Estimated by a model fitted to DFT

{"formula": "α-aluminum oxide", "case": "pair made of the Be interstitial and the Be interstitial", "xc": "estimated DFT-HSE06", "E_bind (energy cost of separating the pair) for (Be_i–Be_i)^{4+} from Be_i^{2+} + Be_i^{2+} [eV]": -1.14}
{"formula": "CuAu-I ordered InGaAs2", "sg": "P-4m2", "case": "Ca on Ga's site next to Ca on In's site, an ordered alloy", "xc": "ML-DFT-HSE06", "E_bind (energy cost of separating the pair) for (Ca_Ga–Ca_In)^{2-} from Ca_Ga^{-} + Ca_In^{-} [eV]": -0.39}
{"formula": "zinc-blende ZnSe", "case": "pair made of Zn-site Nb and Se-site Cl", "xc": "estimated DFT-HSE06", "E_bind (energy cost of separating the pair) for neutral pair from neutral constituents [eV]": 0.93}
{"formula": "InGaZnO4", "sg": "P2/m", "case": "Ca on In's site next to interstitial O, an ordered alloy", "xc": "ML-predicted DFT-HSE06", "E_bind (energy cost of separating the pair) for (Ca_In–O_i)^{-} from Ca_In^{-} + O_i^{0} [eV]": 0.32}
{"formula": "α-quartz silica", "case": "pair made of a vacancy on the O sublattice and Si-site Ca", "xc": "surrogate DFT-HSE06", "E_bind (energy cost of separating the pair) for neutral pair from neutral constituents [eV]": 5.56}
{"formula": "hafnia", "sg": "#29", "case": "pair made of O-site P and Hf-site Be", "xc": "surrogate DFT-HSE06", "E_bind (energy cost of separating the pair) for (Be_Hf–P_O)^{-} from Be_Hf^{2-} + P_O^{+} [eV]": 1.94}
{"formula": "rock-salt magnesium oxide", "case": "pair made of the Co interstitial and Mg-site Li", "xc": "estimated DFT-HSE06", "E_bind (energy cost of separating the pair) for (Li_Mg–Co_i)^{2-} from Li_Mg^{-} + Co_i^{-} [eV]": -0.04}
{"formula": "cubic yttria", "sg": "#206", "case": "pair made of O-site Te and Y-site Ge", "xc": "surrogate DFT-HSE06", "E_bind (energy cost of separating the pair) for (Ge_Y–Te_O)^{-} from Ge_Y^{-} + Te_O^{0} [eV]": 1.4}
{"formula": "wurtzite BeO", "sg": "P63mc", "case": "Si on Be's site next to a vacancy of O", "xc": "estimated DFT-HSE06", "E_bind (energy cost of separating the pair) for (Si_Be–V_O)^{-} from Si_Be^{0} + V_O^{-} [eV]": 4.02}
{"formula": "hexagonal gallium nitride", "case": "pair made of Ga-site Nb and Ga-site Hf", "xc": "surrogate DFT-HSE06", "E_bind (energy cost of separating the pair) for (Hf_Ga–Nb_Ga)^{+} from Hf_Ga^{+} + Nb_Ga^{0} [eV]": 0.33}
{"formula": "rutile tin dioxide", "sg": "#136", "case": "pair made of the Co interstitial and O-site N", "xc": "ML-estimated DFT-HSE06", "E_bind (energy cost of separating the pair) for neutral pair from neutral constituents [eV]": 1.27}
{"formula": "ordered Hf0.5Zr0.5O2", "sg": "#7", "case": "pair made of O-site Se and O-site F, ordered alloy phase", "xc": "ML-estimated DFT-HSE06", "E_bind (energy cost of separating the pair) for (F_O–Se_O)^{7+} from F_O^{+} + Se_O^{6+} [eV]": -0.69}
{"formula": "gallium antimonide-I", "case": "pair made of Ga-site Ge and Ga-site Be", "xc": "ML-predicted DFT-HSE06", "E_bind (energy cost of separating the pair) for neutral pair from neutral constituents [eV]": 0.97}
{"formula": "B4 zinc oxide", "case": "pair made of Zn-site In and Zn-site Ca", "xc": "surrogate DFT-HSE06", "E_bind (energy cost of separating the pair) for (Ca_Zn–In_Zn)^{+} from Ca_Zn^{0} + In_Zn^{+} [eV]": 0.01}
{"formula": "ceria (cerium dioxide)", "case": "pair made of the Fe interstitial and the Be interstitial", "xc": "estimated DFT-HSE06", "E_bind (energy cost of separating the pair) for (Be_i–Fe_i)^{2+} from Be_i^{2+} + Fe_i^{0} [eV]": 0.51}
{"formula": "4H-silicon carbide", "sg": "#186", "case": "pair made of the Cu interstitial and a Si-on-C antisite", "xc": "surrogate DFT-HSE06", "E_bind (energy cost of separating the pair) for (Si_C–Cu_i)^{-} from Si_C^{0} + Cu_i^{-} [eV]": 0.47}